Task: estimate the ML-r2SCAN meta-GGA result for CsPrO₂ in P2₁/c (at 300 K).
Answer: κ_lat (grain size 100 nm) 1.51 W/(m K)

Q: What does ML-r2SCAN meta-GGA give for BaLiTiPdF₁₁ in P1̄ (at 300 K)?
A: The κ_lat (grain size 100 nm) is 1.25 W/(m K).

Task: estimate the ML-r2SCAN+U result for Pr₂CoCrO₆ in R3̄ (at 300 K).
Answer: κ_lat (grain size 100 nm) 3.34 W/(m K)

Q: What does ML-r2SCAN meta-GGA give for ZnB2O4 in C2/c (at 300 K)?
A: The κ_lat (grain size 100 nm) is 6.4 W/(m K).